Crystal; Method; Remark; Density [g/cm³]
a-MgSiON (45 at.% Mg, 7.3 at.% Si, 23.8 at.% O and 23.8 at.% N); ML-r²SCAN+rVV10; a learned potential made the glass; 2.85